Cr2O7Ti2 in No. 2 by ML-HSEsol → static permittivity 19.8
BaGaLaO4 in No. 107 by ML-r²SCAN+U and HSE06 → static permittivity 26.7